Machine-learning estimates, not calculations

Formula & Case & Functional & Result \\
\hline
β-Ga2O3 & molybdenum at a gallium site next to a lithium interstitial & estimated HSE06 & pair binding energy at total charge +2 -0.35 eV \\
bixbyite In2O3 & Hf on In's site next to Lu on In's site & ML-predicted HSE06 & energy gain upon Hf_In(+1) + Lu_In(0) → Hf_In–Lu_In(+1) 0.06 eV \\